Calculated results with some random noise added

Crystal & Symmetry & Case & Theory & Result \\
\hline
wurtzite AlN & P63mc & Ge on Al's site next to interstitial N & approximate DFT-HSE06 & binding energy E$_{b}$ for (Ge$_{Al}$-N$_{i}$)[2-] from Ge$_{Al}$[-] + N$_{i}$[-] (energy released on pairing) 1.07 eV \\
beta-gallium oxide & C2/m, No. 12 & pair made of a substitutional carbon impurity at the oxygen site and a substitutional magnesium impurity at the gallium site (C$_{O}$–Mg$_{Ga}$) & approximate DFT-HSE06 & ε(-/2-) − E$_{v}$ 4.63 eV \\